# Values estimated by a neural network

With ML-r2SCAN+U, we obtain for Ce₁₀Th₄SnPb₃O₃₂ (space group P1̄, no. 2) a predicted smallest direct gap of 0.42 eV.

With ML-r2SCAN+U, we obtain for Sr₂WO₄ (space group Pbca, no. 61) a predicted smallest direct gap of 1.53 eV.

Calculations on Mg₂₄As₈PN₇ (space group Pm3̄m, no. 221) with ML-DFT-HSE06 yield a predicted smallest direct gap of 2.06 eV.

Calculations on BiIr₃O₆ (space group P2₁3, no. 198) with ML-DFT-HSE06 yield a predicted smallest direct gap of 1.84 eV.

With ML-r2SCAN+rVV10, we obtain for Rb₂Cd₃Sn₂P₂S₁₄ (space group P2₁, no. 4) a predicted smallest direct gap of 2.17 eV.

With ML-DFT-HSE06, we obtain for Gd₃Hf₆N₁₁ (space group P4bm, no. 100) a predicted smallest direct gap of 1.34 eV.

With ML-DFT-r2SCAN, we obtain for CaSe₃ (space group P4̄2₁m, no. 113) a predicted smallest direct gap of 1.42 eV.

Calculations on Mg₂TeSe (space group I4̄2d, no. 122) with ML-GW (G₀W₀@r2SCAN) yield a predicted smallest direct gap of 4.16 eV.

With ML-DFT-HSE06, we obtain for NaLaV₂O₇ (space group P4₁22, no. 91) a predicted smallest direct gap of 4.81 eV.

Calculations on C10H9AgCl3N3O3S (space group P-1) with ML-r2SCAN+rVV10 yield a predicted smallest direct gap of 2.61 eV.

Calculations on potassium hexabromoselenate (space group P4/mnc, no. 128) with ML-DFT-HSE06 yield a predicted smallest direct gap of 2.67 eV.

With ML-r2SCAN+rVV10, we obtain for Rb₂UNpSe₆ (space group Fm3̄m, no. 225) a predicted smallest direct gap of 0.30 eV.

With ML-r2SCAN+U, we obtain for BaNiO₂ (space group P3₁21, no. 152) a predicted smallest direct gap of 1.99 eV.

Calculations on Zn₂PtSn₂O₈ (space group C2/m, no. 12) with ML-DFT-HSE06 yield a predicted smallest direct gap of 3.31 eV.

Calculations on Na₁₄Pr₄O₁₃ (space group P2₁/c, no. 14) with ML-r2SCAN+U (remark: 4f levels left out) yield a predicted smallest direct gap of 2.64 eV.

With ML-DFT-HSE06, we obtain for Sn₄H₆C₃O₈ (space group P1̄, no. 2) a predicted smallest direct gap of 3.90 eV.

With ML-GW (G₀W₀@r2SCAN), we obtain for HgCd₂OS₂ (space group Cmc2₁, no. 36) a predicted smallest direct gap of 1.21 eV.

Calculations on Si₂H₁₅C₁₆N₄Cl₃O₅ (space group P1̄, no. 2) with ML-r2SCAN+U yield a predicted smallest direct gap of 2.95 eV.

Calculations on Sb₄O₄Se₃ (space group Cm, no. 8) with ML-DFT-HSE06 yield a predicted smallest direct gap of 1.70 eV.

Calculations on TlTmSe₂ (space group R3̄m, no. 166) with ML-DFT-r2SCAN (remark: 4f levels left out) yield a predicted smallest direct gap of 2.28 eV.

Calculations on Cs₄K₄MoW₃S₁₆ (space group P2₁/m, no. 11) with ML-DFT-HSE06 yield a predicted smallest direct gap of 1.98 eV.

Calculations on C₂₀H₁₅FeMoSe₂ (space group P1̄, no. 2) with ML-r2SCAN+rVV10 yield a predicted smallest direct gap of 1.36 eV.

Calculations on C9H19Cl2N3O5Fe (space group P-1) with ML-r2SCAN+rVV10 yield a predicted smallest direct gap of 1.71 eV.

With ML-DFT-HSE06, we obtain for Tl₂HgMnS₄ (space group C2/c, no. 15) a predicted smallest direct gap of 1.44 eV.

With ML-r2SCAN+rVV10, we obtain for Sr₂CaP₂ (space group P3̄m1, no. 164) a predicted smallest direct gap of 1.42 eV.

Calculations on Ag₂HgGeTeSe₃ (space group Cm, no. 8) with ML-GW (G₀W₀@HSE06) yield a predicted smallest direct gap of 0.63 eV.

Calculations on Mg₂ZnSe₂Te (space group Cmc2₁, no. 36) with ML-r2SCANh yield a predicted smallest direct gap of 3.21 eV.

With ML-DFT-r2SCAN, we obtain for NaSrMnF₆ (space group P312, no. 149) a predicted smallest direct gap of 1.20 eV.

With ML-DFT-HSE06, we obtain for Pb2TmNbO6 (space group Aem2) (remark: 4f levels left out) a predicted smallest direct gap of 3.76 eV.

Calculations on Ba₈Sn₆Ge₂BiSb₃ (space group Cc, no. 9) with ML-DFT-HSE06 yield a predicted smallest direct gap of 0.81 eV.

Calculations on Na₄Li₂Y₂Sc₃InS₁₂ (space group C2/m, no. 12) with ML-r2SCAN+rVV10 yield a predicted smallest direct gap of 2.28 eV.

With ML-DFT-HSE06, we obtain for KAgCoI₄ (space group I4̄, no. 82) a predicted smallest direct gap of 3.12 eV.